Machine-learning estimates, not calculations

## film of NbAs<sub>2</sub>(20-1) on SrCN<sub>2</sub>(11-20)
surrogate r2SCAN+rVV10 results
remark: this method failed a lab check: work of separation
work of separation W<sub>sep</sub>: 0.82 J m-2

## R-3m Ge4As2Te7(0001) on F-43m GaN(111)A
surrogate r2SCAN+rVV10 results
work of separation W<sub>sep</sub>: 1.17 J m-2

## Pt<sub>3</sub>Sn(111) on top of SrMoO<sub>4</sub>(112)
surrogate r2SCAN+rVV10 results
remark: this method failed a lab check: a work of adhesion's change between two substrates
work of separation W<sub>sep</sub>: 0.67 J m-2

## film of LiO(0001) on PtF<sub>4</sub>(100)
surrogate r2SCAN+rVV10 results
work of separation W<sub>sep</sub>: 1.72 J m-2

## Mg(0001) on top of Y-terminated YB<sub>2</sub>(11−21)
surrogate r2SCAN+rVV10 results
remark: this method has passed no lab check, and failed one on pairs that react
work of separation W<sub>sep</sub>: 1.27 J m-2

## film of YGe(001) on SrMg<sub>2</sub>Sb<sub>2</sub>(0001)
surrogate r2SCAN+rVV10 results
remark: this method failed a lab check: work of separation
work of separation W<sub>sep</sub>: 1.14 J m-2

## P63/mmc SrIn2P2(0001) on I222 Ag2BaSnS4(100)
surrogate r2SCAN+rVV10 results
work of separation W<sub>sep</sub>: 1.19 J m-2

## film of Os(0001) on Ni(100)
surrogate r2SCAN+rVV10 results
work of separation W<sub>sep</sub>: 5.64 J m-2